Machine-learning estimates, not calculations

1. Co2MnSi(111)/Ti5Se4(100): estimated r2SCAN+rVV10 interface separation energy 2.41 J/m²
2. Mo3Ge(100)/V3S(110): estimated r2SCAN+rVV10 interface separation energy 3.69 J/m²
3. I4/mmm Hf3Te2(001) on P63/mmc Re(0001): estimated r2SCAN+rVV10 interface separation energy 1.41 J/m²
4. C2/m NbSb2(10-1) on Fd-3m YRh2(111): estimated r2SCAN+rVV10 interface separation energy 2.49 J/m²
5. Fe3Al2Si4(010)/AcH2(111): estimated r2SCAN+rVV10 interface separation energy 1.87 J/m²
6. NbGe2(0001)/Cu3Al(021): estimated r2SCAN+rVV10 interface separation energy 3.03 J/m²
7. Al(001) on top of CaZrO3(001) (orthorhombic perovskite type): estimated r2SCAN+rVV10 (remark: this method failed a lab check: a work of adhesion's change between two substrates) work of interfacial separation per unit area 1.37 J/m²
8. ZnGa2O4(110)/LaYO3(100): estimated r2SCAN+rVV10 interface separation energy 2.46 J/m²
9. Cmcm NiB(111) on I4/mcm Mo2B(001): estimated r2SCAN+rVV10 interface separation energy 5 J/m²
10. Ge(100)/cubic SrZrO3(110): estimated r2SCAN+rVV10 interface separation energy 1.22 J/m²
11. Pnma CoB(110) on P4/mmm Sr2Nb5O9(001): estimated r2SCAN+rVV10 interface separation energy 1.95 J/m²
12. Be(0001)/MnF2(101): estimated r2SCAN+rVV10 (remark: this method failed a lab check: work of separation) interface separation energy 0.92 J/m²